Machine-learning estimates, not calculations

When Zn on Si's site next to interstitial Cl in diamond cubic Si is calculated with ML-estimated HSE06 (remark: shallow levels aren't counted), the thermodynamic charge transition level (+1/0) from the valence band is 0.2 eV.